Estimates, from a fitted model

It is well established that the ML-estimated high-frequency permittivity of CaSe0.92Te0.08 is 5.5.

It is well established that the ML-estimated band gap of In0.92Ga0.08Sb is 0.22 eV.

It is well established that the ML-estimated room-temperature thermal conductivity of Ca2.88Mn0.03Al2Fe0.09Si3S11.95O0.05 is 1.55 W/(m K).

It is well established that the ML-estimated maximum zone-centre phonon frequency of Ag2CdGeTe4 is 243 cm⁻¹.